A machine-learned model estimated all of the following values to approximate the stated functional; they are not calculations or measurements. Some random noise has been added.

For the neutral binding energy (referenced to the two isolated neutral defects, positive if pairing is favoured) of Sb on the Al sublattice and one Se atom in place of a host O atom in adjacent positions in the θ-Al2O3 lattice, ML-HSE06 yields -0.2 eV.
Evaluating the pair binding strength (energy by which the neutral pair lies below its separate neutral constituents) for the H interstitial and substitutional Au on the B site side by side in BN (F-43m) with ML-HSE06 gives 4.0 eV.
The predicted neutral-pair binding energy (positive when the pair is more stable than its separate neutral parts) for a single Ru interstitial directly beside an empty O lattice site in rutile SnO2, using ML-HSE06, is 2.4 eV.
Within the ML-HSE06 approximation, the neutral complex binding energy for the Te_O substitutional defect and one Cu atom in an interstitial position on neighbouring sites in tetragonal SrTiO3 takes the value 0.6 eV.
For P at a site normally held by O and Nb substituting for In on neighbouring sites in In2O3, the ML-HSE06 neutral complex binding energy is 0.64 eV.
The ML-HSE06 value of the pair binding energy (energy of the isolated neutral defects minus that of the neutral pair) for Nb occupying one Ti site next to vanadium at a site normally held by Ti in rutile TiO2 is 0.9 eV.
Note on the Al interstitial taken up by a single In vacancy in InGaZnO4 (P2/m): neutral complex binding energy with ML-HSE06 is 8.1 eV.
Density functional theory with ML-HSE06 puts the defect-pair binding energy for one Fe atom in an interstitial position immediately neighbouring one Al atom in place of a host Si atom in β-Si3N4 (remark: all defects neutral) at 5.0 eV.
In the ML-HSE06 description of β-Si3N4 containing one Br atom in place of a host N atom and Ba on the Si sublattice as nearest neighbours, the defect-pair binding energy (all species neutral, positive for attraction) is 7.72 eV.
The ML-HSE06 value of the defect binding energy (pair and separate parts all uncharged, positive means bound) for MgO (Fm-3m) containing one vanadium atom in place of a host Mg atom and C occupying one O site as nearest neighbours is 6.6 eV.
The ML-HSE06 binding energy (drop in energy from two distant neutral defects to one neutral pair) for the Na_i defect with the N-on-S substitution as its nearest neighbour in bulk 2H-WS2 is 2.34 eV.
For the pairwise binding energy for the N_O substitutional defect paired with a single Pd atom replacing Ti at nearest-neighbour distance in anatase TiO2 (remark: all defects neutral), the ML-HSE06 value is 1.0 eV.
Result for a complex of the Nb interstitial and Mo at an interstitial site at nearest-neighbour separation in LaAlO3 (R-3c), ML-HSE06 level, pair binding strength (energy by which the neutral pair lies below its separate neutral constituents): 2.8 eV.
As for the O vacancy and an interstitial Mo atom in adjacent positions in the TiO2 (P42/mnm) lattice, the pair binding energy (energy of the isolated neutral defects minus that of the neutral pair) with ML-HSE06 comes out at about -0.03 eV.
We consider the V_Se defect with a single Cl atom replacing Se as its nearest neighbour in monolayer WSe2, for which the ML-HSE06 neutral binding energy (referenced to the two isolated neutral defects, positive if pairing is favoured) is 0.9 eV.
What does ML-HSE06 give for the pair stabilization energy (energy saved by combining two neutral defects into a neutral complex) of Sb occupying one Te site adjacent to an interstitial Au atom in zinc-blende ZnTe? 1.14 eV.
We report the ML-HSE06 binding energy (neutral pair relative to its separate neutral parts, positive if bound) for a defect pair in zinc-blende CdTe with the Ga-on-Cd substitution next to interstitial Ag as 0.43 eV.
